Values estimated by a neural network

1. SnZnO3 [C2/m], tin antisite on the zinc site, in the growth that favours it most: ML-r2SCAN with HSE06 band edges (remark: further charges may be stable) formation energy with the Fermi level at midgap -1.85 eV
2. In3AlAs4 [P-43m], C on As's site, in the growth that favours it most: ML-r2SCAN+rVV10 with HSE06 band edges (remark: further charges may be stable) formation energy with the Fermi level at midgap 2.25 eV
3. PrOBr [P4/nmm], native bromine interstitial, in the growth that favours it most: ML-r2SCAN+rVV10 with HSE06 band edges (remark: further charges may be stable) formation energy with the Fermi level at midgap 4.30 eV
4. Na2CdSiTe2Se2 [C2], Te vacancy, in the growth that favours it most: ML-r2SCAN+rVV10 with HSE06 band edges (remark: further charges may be stable) formation energy with the Fermi level at midgap 1.62 eV
5. BiLuO3 [Pnma], chlorine replacing oxygen, in the growth that favours it most: ML-r2SCAN with HSE06 band edges (remark: further charges may be stable) formation energy with the Fermi level at midgap 2.81 eV
6. BaP10 [Cmc21], C on P's site, in the growth that favours it most: ML-r2SCAN with HSE06 band edges (remark: further charges may be stable) formation energy with the Fermi level at midgap 1.82 eV
7. Cu2Al2TeS3 [C2], interstitial O: an ML model of the study of a defect (r2SCAN, against HSE06's band edges) (remark: further charges may be stable) energy of formation of the defect with the Fermi energy at the gap centre, in the growth limit that favours it 2.55 eV
8. ThPb5K3F17 [Pm], yttrium replacing thorium, in the growth that favours it most: ML-r2SCAN with HSE06 band edges (remark: further charges may be stable) formation energy with the Fermi level at midgap -0.55 eV
9. ZrO2 [Pnma], interstitial O, in the growth that favours it most: ML-r2SCAN with HSE06 band edges (remark: further charges may be stable) formation energy with the Fermi level at midgap 3.31 eV
10. ordered CaTe0.5Se0.5 [Pmmn], vacant selenium site, in the growth that favours it most: ML-r2SCAN with HSE06 band edges (remark: further charges may be stable) formation energy with the Fermi level at midgap 0.06 eV
11. BaTiO3 [Amm2], interstitial P: an ML model of the study of a defect (r2SCAN, against HSE06's band edges) (remark: further charges may be stable) energy of formation of the defect with the Fermi energy at the gap centre, in the growth limit that favours it 1.29 eV
12. RhSbS3 [Pnma], nitrogen replacing sulfur, in the growth that favours it most: ML-r2SCAN with HSE06 band edges (remark: further charges may be stable) formation energy with the Fermi level at midgap 2.64 eV
13. Mg3Sr2S5 [R-3m], chlorine replacing sulfur, in the growth that favours it most: ML-r2SCAN+rVV10 with HSE06 band edges (remark: further charges may be stable) formation energy with the Fermi level at midgap -0.68 eV
14. InCdPTe [R3m], iodine replacing tellurium, in the growth that favours it most: ML-r2SCAN+rVV10 with HSE06 band edges (remark: further charges may be stable) formation energy with the Fermi level at midgap 0.09 eV
15. BiMg3O5 [Pnnm], Bi vacancy, in the growth that favours it most: ML-r2SCAN with HSE06 band edges (remark: further charges may be stable) formation energy with the Fermi level at midgap 2.88 eV
16. Bi12TiO20 [I23], Pd on Ti's site, in the growth that favours it most: ML-r2SCAN with HSE06 band edges (remark: further charges may be stable) formation energy with the Fermi level at midgap 1.08 eV
17. CaY2ZrO6 [R3], Co on Zr's site, in the growth that favours it most: ML-r2SCAN with HSE06 band edges (remark: further charges may be stable) formation energy with the Fermi level at midgap 0.88 eV
18. InAlSb2 [P-4m2], In on Al's site, in the growth that favours it most: ML-r2SCAN+rVV10 with HSE06 band edges (remark: further charges may be stable) formation energy with the Fermi level at midgap -0.03 eV
19. CaSiO3 [R-3m], N on O's site, in the growth that favours it most: ML-r2SCAN with HSE06 band edges (remark: further charges may be stable) formation energy with the Fermi level at midgap 1.38 eV
20. WMgO4 [P2/c], fluorine replacing oxygen, in the growth that favours it most: ML-r2SCAN with HSE06 band edges (remark: further charges may be stable) formation energy with the Fermi level at midgap -0.51 eV
21. Ra3V2O8 [R-3m], vacant oxygen site, in the growth that favours it most: ML-r2SCAN with HSE06 band edges (remark: further charges may be stable) formation energy with the Fermi level at midgap -0.70 eV
22. InSiS3 [C2/m], Ge on S's site, in the growth that favours it most: ML-r2SCAN+rVV10 with HSE06 band edges (remark: further charges may be stable) formation energy with the Fermi level at midgap 1.57 eV
23. WMoS4 [Cmm2], Sn on Mo's site, in the growth that favours it most: ML-r2SCAN+rVV10 with HSE06 band edges (remark: further charges may be stable) formation energy with the Fermi level at midgap 2.99 eV
24. Au2SrS2 [I41/amd], selenium replacing sulfur, in the growth that favours it most: ML-r2SCAN+rVV10 with HSE06 band edges (remark: further charges may be stable) formation energy with the Fermi level at midgap 0.40 eV
25. BiCa2F [P21/c], carbon replacing bismuth, in the growth that favours it most: ML-r2SCAN+rVV10 with HSE06 band edges (remark: further charges may be stable) formation energy with the Fermi level at midgap 3.18 eV
26. MoMgO4 [C2/m], hydrogen at an interstitial site: an ML model of the study of a defect (r2SCAN, against HSE06's band edges) (remark: further charges may be stable) energy of formation of the defect with the Fermi energy at the gap centre, in the growth limit that favours it 0.38 eV
27. TiMgN2 [R-3m], native magnesium interstitial, in the growth that favours it most: ML-r2SCAN with HSE06 band edges (remark: further charges may be stable) formation energy with the Fermi level at midgap 3.63 eV
28. Al2Sr2O5 [Ima2], silicon replacing aluminum: an ML model of the study of a defect (r2SCAN, against HSE06's band edges, with one trapped carrier's self-interaction removed) (remark: further charges may be stable) energy of formation of the defect with the Fermi energy at the gap centre, in the growth limit that favours it -0.05 eV
29. Mg2BaS3 [P-3m1], native sulfur interstitial, in the growth that favours it most: ML-r2SCAN with HSE06 band edges (remark: further charges may be stable) formation energy with the Fermi level at midgap 0.97 eV
30. BeMg3Se4 [P-43m], selenium antisite on the beryllium site, in the growth that favours it most: ML-r2SCAN+rVV10 with HSE06 band edges (remark: further charges may be stable) formation energy with the Fermi level at midgap 1.53 eV
31. Ga4CdSb4Se [R3m], fluorine replacing selenium, in the growth that favours it most: ML-r2SCAN+rVV10 with HSE06 band edges (remark: further charges may be stable) formation energy with the Fermi level at midgap 1.35 eV